Machine-learned estimates follow: all values approximate what the named method would give, and none is a calculation or measurement. Some random noise has been added.

For the interstitial-to-cluster binding energy for the vacancy-centred C4V cluster in Si with the Zn_i defect attached (remark: all defects neutral), the estimated HSE06 value is 4.40 eV.
The table lists the estimated r2SCAN interface segregation energy for an extra B atom between lattice sites at the junction of TaGe2 and Si(110) (remark: an idealized interface) as -4.01 eV.
As for the TiAl(101)/baddeleyite-type HfO2(111) boundary decorated with Mn at an areal density of 11.3 nm^-2 (remark: this method failed a lab check: a work of adhesion's change between two substrates), the relaxed film-substrate work of separation with estimated r2SCAN+rVV10 comes out at 1.9 J/m².
Q: What is the estimated HSE06 pair binding energy for W occupying one Si site in the first coordination shell of substitutional Ag in silicon (remark: all defects neutral)? A: about 0.5 eV.
In this work, the binding energy (cost of moving the two defects far apart, all species neutral) for the As-on-O substitution and an interstitial N atom in adjacent positions in the MgO lattice at the estimated HSE06 level is 1.21 eV.
Within the estimated HSE06 approximation, the binding energy for Nb substituting for Te and the Al adatom side by side in monolayer MoTe2 (remark: all defects neutral) takes the value 1.7 eV.
[estimated HSE06] The neutral binding energy (referenced to the two isolated neutral defects, positive if pairing is favoured) for the product of Zr at an interstitial site falling into a monovacancy in silicon is 3.3 eV.
For the pair dissociation energy (energy needed to split the neutral pair into isolated neutral defects) of the first-neighbour pair formed by substitutional Bi on the Si site and substitutional H on the C site in 3C-SiC, estimated HSE06 yields about 3.8 eV.
